1. RhAg5 (Cmmm): ML-r2SCAN plasma frequency 5.13 eV
2. CeNi2As2 (P4/nmm): ML-r2SCAN rigidity modulus 56 GPa